Within ML-DFT (r2SCAN), the a-SiO$_{2}$–La$_{3}$Ga interface (remark: a learned potential made the glass; this method failed a lab check) is found to have an EWF of 3.13 eV. amorphous Ta59Cr29Li12 oxide was studied in ML-r2SCAN+rVV10 (remark: a learned potential made the glass), where its elastic modulus equals 78 GPa. Within ML-r2SCAN+rVV10, O$_{16}$Sb$_{3}$TaY$_{4}$ (No. 13) is found to have an effective mass of electrons of 0.72 m_e. Te$_{0.73}$Se$_{0.12}$Sb$_{0.1}$Ag$_{0.05}$ glass was studied in ML-r2SCAN+rVV10 (remark: a learned potential made the glass), where its mass per unit volume equals 5.89 g/cm3. Si$_{0.87}$Y$_{0.09}$Ta$_{0.04}$O$_{1.97}$ glass was studied in ML-DFT (r2SCAN) (remark: a learned potential made the glass), where its energy of formation equals -2.99 eV atom⁻¹. Within ML-DFT (r2SCAN), In$_{7}$Mg$_{6}$Ni$_{16}$ (No. 225) is found to have an estimated energy gap of 0.00 eV. CsK$_{2}$TaTe$_{4}$ (No. 121) was studied in ML-r2SCAN+rVV10, where its hole effective mass equals 0.99 m_e. the a-Al$_{2}$O$_{3}$–crystalline Sc$_{3}$Zr interface, interfacial oxygen 7 nm⁻² was studied in ML-DFT (r2SCAN) (remark: a learned potential made the glass), where its unrelaxed work of adhesion equals 2.68 J/m².